Properties predicted by machine learning:

[ML-r2SCAN, quasi-harmonic to first order] In4SiC4 (P6_3mc): α_V/3 at room temperature (r2SCAN) = 6.3 10⁻⁶/K
[ML-r²SCAN] Ta2V3W (R-3m): average linear thermal expansion coefficient at room temperature = 5.1 10⁻⁶/K
[ML-r2SCAN+rVV10] AgVP2Se6 (P1): average linear thermal expansion coefficient at room temperature = 14.2 10⁻⁶/K
[ML-r2SCAN+rVV10] ordered Cd0.75Mg0.25Se (P-43m): average linear thermal expansion coefficient at room temperature = 4.1 10⁻⁶/K
[ML-r2SCAN, quasi-harmonic to first order] Hf3VZnGa (P-31m): α_V/3 at room temperature (r2SCAN) = 9.3 10⁻⁶/K
[ML-r2SCAN+rVV10, quasi-harmonic to first order] Sc2GeN (P6_3/mmc): α_V/3 at room temperature (r2SCAN) = 9.4 10⁻⁶/K
[ML-r²SCAN] YNbIn (P-62m): average linear thermal expansion coefficient at room temperature = 9.5 10⁻⁶/K
[ML-r²SCAN] Sc2Ni2SnSe9 (P-6m2): average linear thermal expansion coefficient at room temperature = 11.4 10⁻⁶/K
[ML-r²SCAN] CsSc6Bi2Pt7 (C2/m): average linear thermal expansion coefficient at room temperature = 12.7 10⁻⁶/K
[ML-r2SCAN, quasi-harmonic to first order] Ru7Ge3 (P6_3mc): α_V/3 at room temperature (r2SCAN) = 8.5 10⁻⁶/K
[ML-r2SCAN, quasi-harmonic to first order] ZrNb5Mo6 (Immm): α_V/3 at room temperature (r2SCAN) = 6.2 10⁻⁶/K
[ML-r2SCAN, quasi-harmonic to first order] ordered Hf0.5Ti0.5Ag (Cmcm): α_V/3 at room temperature (r2SCAN) = 11.4 10⁻⁶/K
[ML-r2SCAN, quasi-harmonic to first order] Ca8Zr3Zn2In27Pd24 (P6_3/mmc): α_V/3 at room temperature (r2SCAN) = 14.2 10⁻⁶/K
[ML-r²SCAN] Ta3Cd3Pb3O11 (Pma2): average linear thermal expansion coefficient at room temperature = 8.0 10⁻⁶/K
[ML-r2SCAN, quasi-harmonic to first order] La2CoO5 (P1): α_V/3 at room temperature (r2SCAN) = 9.4 10⁻⁶/K
[ML-r²SCAN] Sr2Zn4Ga (P2_1/m): average linear thermal expansion coefficient at room temperature = 20.4 10⁻⁶/K
[ML-r²SCAN] Rh2Zn5 (P6_3/mmc): average linear thermal expansion coefficient at room temperature = 14.2 10⁻⁶/K
[ML-r2SCAN, quasi-harmonic to first order] FeB (Pnma): α_V/3 at room temperature (r2SCAN) = 7.5 10⁻⁶/K
[ML-r2SCAN, quasi-harmonic to first order] Hf8Nb2FeTe9 (P4/mmm): α_V/3 at room temperature (r2SCAN) = 11.3 10⁻⁶/K
[ML-r²SCAN] Ru2MnGa (Fm-3m): average linear thermal expansion coefficient at room temperature = 8.3 10⁻⁶/K
[ML-r2SCAN, quasi-harmonic to first order] Sc2In2C3 (C2/m): α_V/3 at room temperature (r2SCAN) = 8.6 10⁻⁶/K
[ML-r2SCAN+U] Cu3Mn3O8 (P4_32_12): average linear thermal expansion coefficient at room temperature = 8.6 10⁻⁶/K
[ML-r2SCAN, quasi-harmonic to first order] CuTa4S8 (P63/mmc): α_V/3 at room temperature (r2SCAN) = 12.4 10⁻⁶/K
[ML-r²SCAN] Mn6GaC (R-3): average linear thermal expansion coefficient at room temperature = 13.1 10⁻⁶/K